Estimates from a network trained on simulations for possibly hypothetical materials (not calculations)

Calculations on 1L-WSSe (Se side down) in contact with Cu(100) with ML-r2SCAN+rVV10 yield a work of adhesion W<sub>adh</sub> for rigid separation of 0.83 J/m².

With ML-r2SCAN+rVV10, we obtain for 1L-BiOBr in contact with Pd(110) a work of adhesion W<sub>adh</sub> for rigid separation of 0.84 J/m².

With ML-r2SCAN+rVV10, we obtain for 1L-ZrSe<sub>2</sub> in contact with ZrN(100) a work of adhesion W<sub>adh</sub> for rigid separation of 1.64 J/m².

Calculations on 1L-HfS<sub>2</sub> in contact with Ag(100) with ML-r2SCAN+rVV10 yield a work of adhesion W<sub>adh</sub> for rigid separation of 0.78 J/m².

Calculations on 1L-ZrNCl in contact with Pt(100) with ML-r2SCAN+rVV10 yield a work of adhesion W<sub>adh</sub> for rigid separation of 0.44 J/m².

Calculations on 1L-MoTe<sub>2</sub> in contact with Ag(111) with ML-r2SCAN+rVV10 yield a work of adhesion W<sub>adh</sub> for rigid separation of 0.78 J/m².

Calculations on monolayer WSSe (S side down) on ZrSiTe with ML-r2SCAN+rVV10 yield a work of adhesion W<sub>adh</sub> for rigid separation of 0.28 J/m².

With ML-r2SCAN+rVV10, we obtain for 1L-PtS<sub>2</sub> in contact with Zn(10-10) a work of adhesion W<sub>adh</sub> for rigid separation of 0.51 J/m².